Neural-network predictions for possibly hypothetical materials (not calculations)

ML-DFT-HSE06 predicts that S on As's site in Ag3AsS4 (space group Pmn21) (remark: further charges may be stable) has a trap level Et − Ev (0/-) of 1.08 eV.
ML-r2SCAN+U+rVV10 gives Ba4ZnScBiMoO12 (space group Pmmn) a ΔEf of -2.68 eV atom⁻¹.
an ML model of a dielectric-dependent hybrid + spin-orbit coupling predicts that a LaInO3/BiScO3 heterostructure, (001) orientation, at the in-plane lattice constant of AgTaO3 (remark: this method failed a lab check) has a ΔEc (BiScO3 relative to LaInO3) of -0.75 eV.
ML-DFT-r2SCAN gives Al3V10B2Pt3 (space group P6_3/mcm) a ΔEf of -0.52 eV atom⁻¹.
ML-r2SCAN+rVV10 gives amorphous Ti-Zr-Si-O (cation ratio Ti:Zr:Si = 40:31:29) (remark: a learned potential made the glass) a Young modulus of 102 GPa.
ML-DFT-r2SCAN gives ZrCd4Fe2Rh5O20 (space group P4/nmm) a shear modulus G of 70 GPa.
ML-DFT-r2SCAN predicts that the (100) surface of Ra4In2O7 (space group P21/c) has a valence band maximum below the vacuum level of 3.74 eV.
ML-r2SCAN+rVV10 with HSE06 band edges predicts that a manganese dopant on a copper site in AgCuAl2Te4 (space group I-4) (remark: further charges may be stable) has a trap level Et − Ev (+/0) of 1.85 eV.